compound	symmetry	system	functional	remark	result
BS2	P21/c	I on S's site, in the growth that favours it most	ML-r2SCAN+rVV10 with HSE06 band edges	further charges may be stable	formation energy ΔE_f with the Fermi level at the center of the bandgap 2.78 eV
palladium monosilicide (111) (Pnma)/scandium borate (101̄1) (R3̄c) interface	-	-	ML-r2SCAN+rVV10 with HSE06 band edges	this method failed a lab check	electron Schottky barrier 2.08 eV
Ba₂BiInS₅	No. 36	bismuth antisite on the indium site (BiIn)	ML-HSE06 hybrid DFT	further charges may be stable	(+/0) level relative to the valence band maximum 0.26 eV
Pd3Ge	Pm-3m	(111) surface	ML-BEEF-vdW, on RPBE's structures	-	E_ads of OOH (BEEF-vdW) 3.72 eV
Sr2ZnSiS5	P21/c	-	ML-GW (G0W0 from r2SCAN)	-	predicted bandgap energy 4.73 eV
ScTaN₂	No. 166	(0001) slab	ML-r2SCAN meta-GGA	-	work function 3.57 eV
PbHfSe₃	No. 62	-	ML-r2SCAN+rVV10	-	valence-band hole effective mass 0.70 m0
ZrTi4Ge5	C2/m	-	ML-r2SCAN meta-GGA	-	E_f -0.66 eV/atom
Sr₄IrO₆	No. 167	(022̄1) slab	ML-r2SCAN+rVV10	-	γ_surf 1.29 J/m2
Ca₂ReC₂	No. 62	-	ML-DFT (PBEsol)	-	E_f -0.11 eV/atom
Tl₂Cd₃Te₄	No. 15	(1 0 0) slab	ML-r2SCAN meta-GGA	-	VBM depth below vacuum 4.64 eV
MnZn3In3CuPt	C2/m	-	ML-r2SCAN meta-GGA	-	plasma energy ħω_p 4.16 eV
Na₂Pd₂In	No. 71	(1 0 0) slab	ML-r2SCAN+rVV10	-	γ_surf 0.73 J/m2
ZrRuP₂	No. 12	(3 1 2̄) slab	an ML model of the study of adsorption in HSE06+D4 (starting from r2SCAN's structures)	-	OH adsorption energy (HSE06+D4) -1.16 eV
K₃U₂NpO₉	No. 164	-	ML-r2SCAN meta-GGA	-	bulk modulus B 125 GPa
MgCdS₂	No. 115	lithium-for-cadmium substitution (LiCd), in the growth limit that most favours this defect	ML-r2SCAN+rVV10 with HSE06 band edges	further charges may be stable	formation energy ΔE_f with the Fermi level at the center of the bandgap 0.40 eV
Pm-3n Mo3Si(100) on I-42d SiO2(110)	-	-	ML-r2SCAN+rVV10 with HSE06 band edges	this method failed a lab check	electron Schottky barrier 2.98 eV
SrLa₄Ni₂Te₄	No. 194	-	ML-r2SCAN+rVV10	-	predicted bandgap energy 0.00 eV
yttrium orthoaluminate (010)/antimony (0001) interface	-	-	ML-r2SCAN+rVV10	this method failed a lab check	ideal work of separation (W_sep) 0.91 J/m2
NiCaTi2O6	I4mm	-	ML-HSE06 hybrid DFT	without LO-TO splitting	highest-frequency Γ mode without LO–TO splitting 828 1/cm
LiBaLaTeO₆	No. 146	(011̄2) slab	ML-r2SCAN meta-GGA	-	γ_surf 0.96 J/m2
Al₅Ni₁₅Ag₁₂	No. 115	-	ML-r2SCAN meta-GGA	-	plasma energy ħω_p 4.12 eV
sodium fluoride (001)/yttrium (0001) interface	-	-	ML-r2SCAN+rVV10 with HSE06 band edges	-	electron Schottky barrier 1.59 eV
amorphous Ta₂₇As₇₃	-	-	ML-r2SCAN meta-GGA	a learned potential made the glass	low-frequency dielectric constant 18.2